Crystal & Space group & System & Functional & Remark & Result \\
\hline
Sc$_{15}$Ta$_{3}$Ge$_{11}$Sb$_{9}$ & Pnma & (120) slab & ML-r²SCAN & - & E$_{surf}$ 1.13 J/m2 \\
LiTlSeS & Cc & substitutional La impurity at the Li site & ML-HSE06 & further charges may be stable & (+/0) level relative to the valence band maximum 1.64 eV \\
a-La–Si–Ti–O–N (18.8 at.% La, 18.4 at.% Si, 2 at.% Ti, 45.1 at.% O and 15.8 at.% N) & - & - & ML-r²SCAN & a learned potential made the glass & formation energy -2.84 eV per atom \\
AgZn$_{2}$ & Cm & (011) slab & ML-r²SCAN & - & vacuum work function 4.31 eV \\
Pr2Fe6Te9O3 & C2/c & - & ML-PBEsol+U & - & ε$_{s}$ 21.5 \\
BaSn$_{x}$Ti$_{1-x}$O$_{3}$ (x = 0.25)/Ba$_{x}$Sr$_{1-x}$TiO$_{3}$ (x = 0.5) heterojunction, (001) orientation, at the in-plane lattice constant of K$_{0.5}$Na$_{0.5}$NbO$_{3}$ & - & - & an ML model of a dielectric-dependent hybrid with spin–orbit coupling & this method failed a lab check & barrier height for electrons going from BaSn$_{0.25}$Ti$_{0.75}$O$_{3}$ to Ba$_{0.5}$Sr$_{0.5}$TiO$_{3}$ 0.05 eV \\
spinel magnesium orthogermanate (111) deposited on cubic thallium hexachloroplatinate (111) & - & - & ML-r2SCAN+rVV10 & this method failed a lab check & separation work 0.93 J/m2 \\
aluminum antimonate & Pbcn & (210) slab & ML-r2SCAN+rVV10 & - & ionization energy 7.71 eV \\
tungsten(110)–gallium oxide (100) (β-gallia type) interface & - & - & ML-r2SCAN+rVV10 with HSE06 band edges & - & Φ$_{Bn}$ 0.29 eV \\
MgInSn & I4mm & Sn and In on each other's sites, charge: 0 & ML-r²SCAN & - & energy cost of swapping two nearby atoms 0.06 eV \\
tetragonal tungsten monoboride (001) deposited on cubic barium oxide (100), coincidence cell 2 & - & - & ML-r2SCAN+rVV10 & this method failed a lab check & separation work 0.93 J/m2 \\
Al$_{2}$OF$_{4}$ & P$\bar{3}$c1 & (10$\bar{1}$4) slab & ML-r²SCAN & - & E$_{surf}$ 1.06 J/m2 \\